# ML estimates for materials that may not exist (not calculations)

| compound | symmetry | case | functional | remark | result |
|---|---|---|---|---|---|
| Sc2NiRh3 | P4/mmm | - | ML-DFT (r2SCAN) | - | bulk modulus 169 GPa |
| Sr3La2Ta4SnO19 | No. 44 | - | ML-r²SCAN, quasi-harmonic to first order | - | mean linear thermal expansion at 300 K by r2SCAN 7.6 10⁻⁶/K |
| Mn9SiNi2N3 | No. 12 | (2 0 -1) facet | ML-RPBE | - | adsorption energy of H by RPBE -0.44 eV |
| amorphous Si59Al29Ti12 oxide | - | - | ML-DFT (r2SCAN) | a learned potential made the glass | predicted gap with tail states 3.16 eV |
| Ba5PbW4O18 | No. 5 | - | ML-hybrid DFT (HSE06) | - | predicted band gap 4.44 eV |
| GdPt2In | No. 194 | - | ML-DFT (r2SCAN) | - | predicted band gap 0.00 eV |
| α-Po(110) covered by antifluorite Na2O(111) | - | - | ML-r²SCAN+rVV10 | this method failed a lab check | work of separation 0.40 J/m² |
| orthorhombic Mg2SiO4(101) on top of tetragonal HgI2(001) | - | - | ML-r²SCAN+rVV10 with HSE06 band edges | - | valence offset (film less substrate) -0.30 eV |